Machine-learning estimates, not calculations

formula & method & remark & W_sep [J/m2] \\
\hline
cubic aluminum(100) grown on hexagonal tungsten carbide (11-20) & ML-r²SCAN+rVV10 & - & 3.78 \\
orthorhombic indium vanadate (010) grown on trigonal hafnium diselenide (0001) & ML-r²SCAN+rVV10 & - & 0.24 \\
Im-3m Mo(110) on C2/c LaNbO4(010) & ML-r²SCAN+rVV10 & this method failed a lab check: work of separation & 1.35 \\
orthorhombic AgCd2GaS4(010) grown on orthorhombic LaAsTe(101) & ML-r²SCAN+rVV10 & - & 0.84 \\
P4mm PbTiO3(210) on I4/mmm Bi2O2Te(103) & ML-r²SCAN+rVV10 & - & 1.2 \\
orthorhombic CaTi2O4(001) grown on orthorhombic Ru4Si3(010) & ML-r²SCAN+rVV10 & - & 2.15 \\
I4/m Ti5Se4(100) on P-3m1 Sm2O2S(0001) & ML-r²SCAN+rVV10 & this method failed a lab check: work of separation & 0.78 \\
cubic Nb3Au(110) grown on cubic lanthanum zirconate (110) & ML-r²SCAN+rVV10 & this method failed a lab check: work of separation & 1.59 \\
Fm-3m Co2FeAl(110) on Cc Cu2GeSe3(010) & ML-r²SCAN+rVV10 & this method failed a lab check: work of separation & 2.13 \\
Pm-3m LaPb3(110) on Pn-3m Ag2O(110) & ML-r²SCAN+rVV10 & this method failed a lab check: work of separation & 3.31 \\
orthorhombic cesium peroxide (010) grown on gallium selenide (0001) (P-6m2) & ML-r²SCAN+rVV10 & - & 0.32 \\
Pm-3m MgPd(111) on Fd-3m Ti2C(111) & ML-r²SCAN+rVV10 & - & 3.58 \\